rutile-structured TiO2(110)–Li(110) interface / ML-r2SCAN+rVV10 / equilibrium interfacial distance d0 0.9 angstrom
BaO(001)–Re(0001) interface / ML-r2SCAN+rVV10 / equilibrium interfacial distance d0 2.5 angstrom
Si-terminated Mo3Si(110)–Ru(0001) interface / ML-r2SCAN+rVV10 / equilibrium interfacial distance d0 1.7 angstrom
BaF2(111)–Sb(0001) interface / ML-r2SCAN+rVV10 / equilibrium interfacial distance d0 3.1 angstrom